Predictions of a model fitted to DFT

We ran ML-HSEsol on orthorhombic Sr3Al2As4 (space group Pnma) (remark: without LO-TO splitting) and found that its highest phonon wavenumber at q = 0 (without LO–TO splitting) is 369 1/cm.
We ran ML-r²SCAN on monoclinic Sr2Mg4NbAsO15 (space group C2) (remark: without LO-TO splitting) and found that its highest phonon wavenumber at q = 0 (without LO–TO splitting) is 905 1/cm.
We ran ML-r²SCAN+rVV10 on trigonal PbSr2S3 (space group P-3m1) (remark: without LO-TO splitting) and found that its highest phonon wavenumber at q = 0 (without LO–TO splitting) is 253 1/cm.
We ran ML-r²SCAN on tetragonal Zn2GeSiP4 (space group I-4) (remark: without LO-TO splitting) and found that its highest phonon wavenumber at q = 0 (without LO–TO splitting) is 472 1/cm.
We ran ML-r²SCAN+U+rVV10 on triclinic Pb2MoF8 (space group P-1) (remark: without LO-TO splitting) and found that its highest phonon wavenumber at q = 0 (without LO–TO splitting) is 606 1/cm.
We ran ML-r²SCAN+rVV10 on tetragonal Tl6SI4 (space group P4/mnc) (remark: without LO-TO splitting) and found that its highest phonon wavenumber at q = 0 (without LO–TO splitting) is 188 1/cm.
We ran ML-r²SCAN on cubic RbCaIrH6 (space group F-43m) (remark: without LO-TO splitting) and found that its highest phonon wavenumber at q = 0 (without LO–TO splitting) is 2030 1/cm.
When monoclinic Ba2Mn2As2O (space group P21/c) is calculated with ML-r²SCAN (remark: without LO-TO splitting), the highest phonon wavenumber at q = 0 (without LO–TO splitting) is 458 1/cm.
We ran ML-r²SCANh on orthorhombic CsTiTaO5 (space group Pnma) (remark: without LO-TO splitting) and found that its highest phonon wavenumber at q = 0 (without LO–TO splitting) is 985 1/cm.
We ran ML-r²SCAN+U on rhombohedral Ti2Cd3Ni20O40 (space group R-3m) (remark: without LO-TO splitting) and found that its highest phonon wavenumber at q = 0 (without LO–TO splitting) is 729 1/cm.
When cubic Sr2ScSbO6 (space group Fm-3m) is calculated with ML-HSE06 (remark: without LO-TO splitting), the highest phonon wavenumber at q = 0 (without LO–TO splitting) is 836 1/cm.
When trigonal ScWIrO6 (space group P-31c) is calculated with ML-r²SCAN+U (remark: without LO-TO splitting), the highest phonon wavenumber at q = 0 (without LO–TO splitting) is 796 1/cm.
When tetragonal CdBeS2 (space group I-42d) is calculated with ML-HSEsol (remark: without LO-TO splitting), the highest phonon wavenumber at q = 0 (without LO–TO splitting) is 548 1/cm.
When Zn2Ge3O8 (space group Cmc21) is calculated with ML-r²SCAN (remark: without LO-TO splitting), the highest phonon wavenumber at q = 0 (without LO–TO splitting) is 781 1/cm.
When monoclinic Ca4YAl7O20 (space group P2/m) is calculated with ML-r²SCAN+U (remark: without LO-TO splitting), the highest phonon wavenumber at q = 0 (without LO–TO splitting) is 1038 1/cm.
We ran ML-r²SCAN+U on Ca2NbScO6 (space group Cmc21) (remark: without LO-TO splitting) and found that its highest phonon wavenumber at q = 0 (without LO–TO splitting) is 835 1/cm.